a-Bi0.5Ge0.4Mg0.1O1.65 by ML-r2SCAN+rVV10 (remark: a learned potential made the glass) => Young's modulus (Y) 56 GPa
alpha-GaGeTe, nitrogen replacing tellurium (NTe) by ML-r2SCAN+rVV10 with HSE06 band edges (remark: further charges may be stable) => (0/−) thermodynamic transition level above the valence band edge 0.04 eV
a-Hf0.69Ti0.23Al0.08O1.96 by ML-r2SCAN+rVV10 (remark: a learned potential made the glass) => Young's modulus (Y) 146 GPa
P63/mmc ScAl3C3(0001) on P-6m2 GaSe(0001) by ML-r2SCAN+rVV10 with HSE06 band edges => barrier height for holes going from ScAl3C3 to GaSe 1.62 eV
amorphous Co68Fe17Mo8Si7 by ML-r²SCAN (remark: a learned potential made the glass) => formation energy 0.08 eV/atom
InCr2O7F [P2/c] by ML-r²SCAN => static dielectric constant ε_0 7.5
Sr2FeGa3O8(101) [P21] by ML-r²SCAN => γ_surf 1.09 J/m2
Ba2NdFeO5(001) [P21] by ML-r2SCAN+rVV10 => γ_surf 1.01 J/m2
LaSc12 [R3c] by ML-r²SCAN => modulus of elasticity in shear 29.8 GPa
Lu2Pb2O7(110) [Fd-3m] by ML-r²SCAN => ionization energy 5.72 eV
ZrPd9Pb2 [P4/mmm] by ML-r²SCAN => bulk modulus B 156 GPa
Nb5Ge2As [Pc] by ML-r²SCAN => plasma frequency 3.22 eV
crystalline Tc3Ta electrode on a-Al2O3, interfacial oxygen 4.5 nm⁻² by ML-r²SCAN (remark: a learned potential made the glass) => unrelaxed work of separation 2.11 J/m2
Ti-terminated tetragonal perovskite-type PbTiO3 (100)–Al (111) interface by ML-r2SCAN+rVV10 with HSE06 band edges => n-type SBH 0.43 eV
SrPbHf2Se2S4 [Pmn21] by ML-HSEsol => high-frequency dielectric constant ε_∞ 8.1
Al(NO3)2F [R3m] by ML-r2SCAN+rVV10 => effective mass of electrons 4.9 m_0